# Output of a DFT surrogate for possibly hypothetical materials

Task: estimate the ML-r2SCAN + SOC result for triclinic Sb₄H₈Li₂N₈O₁₀ (P1̄).
Answer: electronic band gap at the r2SCAN+SOC level 3.2 eV

Q: What does ML-r2SCAN + SOC give for monoclinic CsCd(SCN)₃ (P2₁/c)?
A: The electronic band gap at the r2SCAN+SOC level is 3.7 eV.

Q: What does ML-r2SCAN + SOC give for rhombohedral CaSi₃S₂ (R3̄m)?
A: The electronic band gap at the r2SCAN+SOC level is 0.7 eV.

Task: estimate the ML-r2SCAN + SOC result for monoclinic NiMg₂AsO₆ (C2/c).
Answer: electronic band gap at the r2SCAN+SOC level 1.0 eV

Q: What does ML-r2SCAN + SOC give for triclinic C₁₃H₂₀Cl₂O₅ (P1)?
A: The electronic band gap at the r2SCAN+SOC level is 4.8 eV.

Task: estimate the ML-r2SCAN + SOC result for monoclinic C₁₈H₁₂Ba₂S₄ (P2₁/c).
Answer: electronic band gap at the r2SCAN+SOC level 2.2 eV

Task: estimate the ML-r2SCAN + SOC result for monoclinic In₂As₂O₇ (P2₁/c).
Answer: electronic band gap at the r2SCAN+SOC level 3.1 eV

Task: estimate the ML-r2SCAN + SOC result for rhombohedral Tl₃TeS₃I (R3m).
Answer: electronic band gap at the r2SCAN+SOC level 1.4 eV

Q: What does ML-r2SCAN + SOC give for monoclinic Li₃Y₂TiS₆ (C2/m)?
A: The electronic band gap at the r2SCAN+SOC level is 0.7 eV.

Task: estimate the ML-r2SCAN + SOC result for monoclinic LiKAgH₃ (P2₁/m).
Answer: electronic band gap at the r2SCAN+SOC level 2.5 eV

Q: What does ML-r2SCAN + SOC give for triclinic C₇H₁₂AgN₅S₃ (P1̄)?
A: The electronic band gap at the r2SCAN+SOC level is 3.5 eV.

Task: estimate the ML-r2SCAN + SOC result for orthorhombic Ba₂Ca₂CdHgAs₄ (P2₁2₁2₁).
Answer: electronic band gap at the r2SCAN+SOC level 0.7 eV

Task: estimate the ML-r2SCAN + SOC result for monoclinic O₁₄H₉Cu₂P₅Se₂ (P2₁).
Answer: electronic band gap at the r2SCAN+SOC level 1.5 eV

Task: estimate the ML-r2SCAN + SOC result for BaTa2Se6 (C2/m).
Answer: electronic band gap at the r2SCAN+SOC level 0.9 eV

Task: estimate the ML-r2SCAN + SOC result for AgRb2CuBr4 (Cmcm).
Answer: electronic band gap at the r2SCAN+SOC level 2.0 eV

Q: What does ML-r2SCAN + SOC give for K2ZnH4 (Pnma)?
A: The electronic band gap at the r2SCAN+SOC level is 4.8 eV.